Values estimated by a neural network for materials that may not exist:

With ML-r²SCAN+rVV10 with HSE06 band edges, we obtain for monoclinic Ba3As14(010) covered by cubic HoAs(100) (remark: this method failed a lab check; 4f levels left out) an electron barrier of 0.62 eV.
With ML-r²SCAN, we obtain for Ta6Ti5Nb10B36 in C2/m, monoclinic a bulk modulus of 292 GPa.
With ML-r²SCAN, we obtain for MoSb2O8 in P2/c, monoclinic an electronic permittivity by r2SCAN of 4.87.
Calculations on the GaSb0.4375As0.5625–Ga0.4375In0.5625As heterointerface, pseudomorphic on GaAs0.25Sb0.75(001) with ML-HSE06 + SOC (remark: this method failed a lab check) yield a hole barrier from the first layer into the second of 0.33 eV.
With ML-r²SCAN+rVV10, we obtain for bilayer AlO2F2 (remark: this method failed a lab check) a work of separation of 0.361 J/m².
Calculations on the (011) surface of NiVO4 in Cmcm with ML-RPBE yield an adsorption energy of H by RPBE of -1.57 eV.
With ML-r²SCAN+rVV10, we obtain for MnScGaSe3 in Cmcm, orthorhombic a mean electron effective mass of 1.37 m_e.
With ML-r²SCAN+rVV10, we obtain for Fr2TlAgI6 in Fm-3m, cubic a plasma frequency of 1.50 eV.
With ML-DD-RSH-CAM, we obtain for a vacant S site in RbGd2CuS4 in Cmcm, orthorhombic (remark: further charges may be stable) a transition level above valence band (0/-1) of 2.67 eV.
Calculations on a-Si70C14H9O7 (2.249 g/cc) with ML-r²SCAN+rVV10 (remark: a learned potential made the glass) yield a formation energy of -0.06 eV/atom.
Calculations on cubic Ar(111)/cubic MgO(100), coincidence cell 2 with ML-r²SCAN+rVV10 (remark: this method failed a lab check) yield a work of separation of 0.14 J/m².
Calculations on I4/mmm Ba2HfS4(001) on Fm-3m Al(100) with ML-r²SCAN+rVV10 (remark: this method failed a lab check) yield a work of separation of 0.69 J/m².
Calculations on crystalline AlTaC2 in contact with amorphous HfO2, interfacial oxygen 2 nm⁻² with ML-r²SCAN (remark: a learned potential made the glass) yield a unrelaxed work of separation of 3.41 J/m².
With ML-r²SCAN, we obtain for Ac3La3In2Ag10 in P2, monoclinic a formation energy of -0.35 eV/atom.
Calculations on the (01-12) surface of Li3NiGa in R3m with ML-r²SCAN yield a work function of 2.83 eV.
With ML-r²SCAN+rVV10, we obtain for tetragonal Cu2ZnGeTe4(001)/orthorhombic BaTiO3(100) (remark: this method failed a lab check) a work of separation of 0.83 J/m².